# Estimates from a network trained on simulations for materials that may not exist (not calculations)

Calculations on Hf3Sc3Ge4N2 (space group Pm-3m) with ML-r2SCAN meta-GGA yield an electron-phonon resistivity at 300 K of 58 uOhm cm.